MgGeAs₂(100) on top of AlP(110), coincidence cell 2 / ML-r²SCAN+rVV10 (remark: this method failed a lab check) / work of separation W_sep 1.04 J m⁻²
TiSb₂(101) on top of NbSb₂(20-1) / ML-r²SCAN+rVV10 (remark: this method failed a lab check) / work of separation W_sep 1.40 J m⁻²
monoclinic MoO₂(010) on top of K₃P(10-10), coincidence cell 2 / ML-r²SCAN+rVV10 (remark: this method failed a lab check) / work of separation W_sep 0.90 J m⁻²
BaF₂(111) on top of Ba₂ZnBi₂(011) / ML-r²SCAN+rVV10 (remark: this method failed a lab check) / work of separation W_sep 0.50 J m⁻²
CuBS₂(101) on top of Ir(111) / ML-r²SCAN+rVV10 (remark: this method failed a lab check) / work of separation W_sep 2.23 J m⁻²
BaTi₂O₅(10-1) on top of GdTaO₄(001) / ML-r²SCAN+rVV10 (remark: this method failed a lab check) / work of separation W_sep 1.60 J m⁻²
HgF₂(110) on top of Zr₅Al₃C(10-10) / ML-r²SCAN+rVV10 (remark: this method failed a lab check) / work of separation W_sep 4.43 J m⁻²
SrSn(111) on top of CoSi₂(110) / ML-r²SCAN+rVV10 (remark: this method failed a lab check) / work of separation W_sep 1.84 J m⁻²
Y₂BiO₂(103) on top of Sc₂O₃(100) / ML-r²SCAN+rVV10 (remark: this method failed a lab check) / work of separation W_sep 1.65 J m⁻²
P-3m1 MgI2(0001) on Cmcm YSi(111) / ML-r²SCAN+rVV10 (remark: this method failed a lab check) / work of separation W_sep 0.35 J m⁻²
AuSn₄(010) on top of AlP(110) / ML-r²SCAN+rVV10 (remark: this method failed a lab check) / work of separation W_sep 0.79 J m⁻²
K₃As(10-10) on top of AlN(10-10) / ML-r²SCAN+rVV10 (remark: this method failed a lab check) / work of separation W_sep 0.81 J m⁻²